Estimates for ideal, clean interfaces

{"formula": "P6_3mc MoN(10-11)/Pnnm PtGe2(010)", "xc": "ML-predicted r2SCAN+rVV10", "work per unit area to separate the interface into two free surfaces [J/m2]": 2.2}
{"formula": "P21/m Ir4Si5(001) on Cmcm Hf3AlN(001)", "xc": "ML-predicted r2SCAN+rVV10", "work per unit area to separate the interface into two free surfaces [J/m2]": 3.5}
{"formula": "F-43m InSb(100) on Pm-3m CsPbF3(100)", "xc": "ML-predicted r2SCAN+rVV10", "work per unit area to separate the interface into two free surfaces [J/m2]": 0.5}
{"formula": "Fe(110) on B-ended TaB2(0001) (aluminium diboride structure)", "xc": "ML-predicted r2SCAN+rVV10", "remark": "this method has passed no lab check, and failed one on pairs that react", "reversible work per unit area to separate the interface into two free surfaces [J/m2]": 4.4}
{"formula": "Fm-3m Rh(100) on I41/amd Sn(101)", "xc": "ML-predicted r2SCAN+rVV10", "work per unit area to separate the interface into two free surfaces [J/m2]": 3.8}
{"formula": "P4/mbm Hf3Si2(111)/P-3m1 CaI2(0001)", "xc": "ML-predicted r2SCAN+rVV10", "remark": "this method failed a lab check: work of separation", "work per unit area to separate the interface into two free surfaces [J/m2]": 0.3}
{"formula": "I-42m Cu2ZnGeS4(001)/Pnma Ba3GeO(010)", "xc": "ML-predicted r2SCAN+rVV10", "work per unit area to separate the interface into two free surfaces [J/m2]": 1.1}
{"formula": "W5Si3-type Mo5Si3(101) covered by Cr(110)", "xc": "ML-predicted r2SCAN+rVV10", "remark": "this method has passed no lab check, and failed one on pairs that react", "reversible work per unit area to separate the interface into two free surfaces [J/m2]": 4.1}
{"formula": "Fm-3m NaF(100)/P2_12_12_1 GeF2(011)", "xc": "ML-predicted r2SCAN+rVV10", "work per unit area to separate the interface into two free surfaces [J/m2]": 0.4}
{"formula": "P6/mmm BaAg5(10-10)/P6/mmm TaB2(10-11)", "xc": "ML-predicted r2SCAN+rVV10", "work per unit area to separate the interface into two free surfaces [J/m2]": 1.6}
{"formula": "Fd-3m LaPt2(110)/P-3m1 Sb2Te(0001)", "xc": "ML-predicted r2SCAN+rVV10", "work per unit area to separate the interface into two free surfaces [J/m2]": 1.5}
{"formula": "Imma BaAg2(011)/P4_2/mnm TaO2(100)", "xc": "ML-predicted r2SCAN+rVV10", "work per unit area to separate the interface into two free surfaces [J/m2]": 1.1}
{"formula": "R-3m NaErS2(0001)/P6_3/mmc Al5C3N(0001)", "xc": "ML-predicted r2SCAN+rVV10", "work per unit area to separate the interface into two free surfaces [J/m2]": 0.3}
{"formula": "R-3m RbSmSe2(0001)/R-3m Bi2Te3(0001)", "xc": "ML-predicted r2SCAN+rVV10", "work per unit area to separate the interface into two free surfaces [J/m2]": 0.3}
{"formula": "Fd-3m MgCu2(100)/P6_3/mmc BaNiO3(11-20)", "xc": "ML-predicted r2SCAN+rVV10", "remark": "this method failed a lab check: work of separation", "work per unit area to separate the interface into two free surfaces [J/m2]": 2.4}
{"formula": "Pnma IrSi(101)/Fm-3m ZrC(100)", "xc": "ML-predicted r2SCAN+rVV10", "work per unit area to separate the interface into two free surfaces [J/m2]": 3}